These calculated values have been blurred a little, so none is exact

approximate HSE06 predicts that the Mo_W-V_W pair in bulk 2H-WS2 has a transition level above valence band (-1/-2) of 0.6 eV.
approximate HSE06 predicts that the V_Zr defect next to a vacant O site in HfZrO4 [Pc] (an ordered alloy) has a -2/-3 level relative to the VBM of 5.64 eV.
approximate HSE06 gives the 1NN complex of the Hf monovacancy with the H_i defect in HfO2 [Pca21] (remark: the host may rearrange around v_Hf–H_i(0)) a transition level above valence band (0/-1) of 1.48 eV.
approximate HSE06 gives zinc substituting for aluminum next to a zirconium atom occupying an aluminum site in corundum (Al2O3) a transition level above valence band (0/-1) of 6.48 eV.
approximate HSE06 gives one N atom in an interstitial position immediately neighbouring N at an interstitial site in wurtzite GaN a transition level for +2/+1 relative to the VBM of 1.8 eV.
approximate HSE06 gives the nearest-neighbour configuration of F at a site normally held by O and a single N atom replacing O in bixbyite In2O3 [Ia-3] a +2/+1 ionization level above the VBM of 0.55 eV.
approximate HSE06 gives N replacing an O atom beside Ca substituting for Ga in β-Ga2O3 a transition level above valence band (-1/-2) of 3.15 eV.
approximate HSE06 gives Ti substituting for Mo as a nearest neighbour of the O_S substitutional defect in bulk 2H-MoS2 a transition level above valence band (-1/-2) of 0.72 eV.
approximate HSE06 gives O on C's site next to O on C's site in diamond a transition level above valence band (+1/0) of 2.23 eV.
approximate HSE06 predicts that the 1NN complex of Li at a site normally held by Be with the Li-on-Be substitution in bromellite (BeO) has an energy of the +1/0 transition above the valence band top of 0.21 eV.
approximate HSE06 predicts that Al occupying one La site in the first coordination shell of Ge substituting for La in hexagonal La2O3 has a transition level above valence band (-1/-3) of 4.35 eV.
approximate HSE06 gives an interstitial O atom and N at an interstitial site on neighbouring sites in 4H-SiC (remark: N_i–O_i can rearrange into a lower defect; at or just beyond a band edge in HSE06) a ε(-1/-3) − E_V of 2.84 eV.
approximate HSE06 gives N on B's site next to interstitial H in bulk hexagonal BN (remark: the host may rearrange around N_B–H_i(-1)) a transition level above valence band (-1/-2) of 4.46 eV.
approximate HSE06 predicts that a complex of P replacing a Ge atom and S on the Ge site in germanium (remark: at or just beyond a band edge in HSE06) has a +1/-1 level relative to the VBM of 0.75 eV.
approximate HSE06 predicts that Al on Ti's site next to Sc on Ti's site in antiferrodistortive SrTiO3 (remark: sensitive to the host's soft mode; the perfect host can distort, which the reference lacks; the host may rearrange around Al_Ti–Sc_Ti(0)) has a ε(0/-2) above the valence band maximum of 1.09 eV.
approximate HSE06 gives a vacancy on the F site beside Y substituting for Ca in fluorite CaF2 a ε(+1/0) referenced to the valence band edge of 7.3 eV.
approximate HSE06 gives the 1NN complex of substitutional Ge on the Y site with N substituting for O in cubic Y2O3 [Ia-3] a E(+1/0) − E_VBM of 1.64 eV.
approximate HSE06 gives a nearest-neighbor pair of hafnium replacing a silicon atom and a C_O substitution in alpha-quartz SiO2 (remark: C_O–Hf_Si(+1) may not be converged; the host may rearrange around C_O–Hf_Si(+1)) a ε(+1/0) − E_V of 3.29 eV.
approximate HSE06 gives a Ca_Al substitution next to a hydrogen interstitial in wurtzite AlN a transition level above valence band (+1/0) of 0.65 eV.
approximate HSE06 gives the Al_Si-S_Si complex in silicon (remark: at or just beyond a band edge in HSE06) a transition level above valence band (0/-1) of 0.93 eV.
approximate HSE06 gives a vacancy on the W site beside a Cl_Se substitution in 2H-WSe2 a transition level above valence band (0/-1) of 0.85 eV.
approximate HSE06 gives Ag on the Zn site in zinc-blende ZnS [F-43m] a transition level above valence band (+1/0) of -0.03 eV.
approximate HSE06 predicts that the O vacancy with Al on the Si sublattice as its nearest neighbour in ZrSiO4 [I41/amd] has a ε(+1/0) referenced to the valence band edge of 3.88 eV.
approximate HSE06 predicts that a complex of N replacing an O atom and Na at a Zn site in wurtzite ZnO [P63mc] has an energy of the +2/-1 transition above the valence band top of 1.19 eV.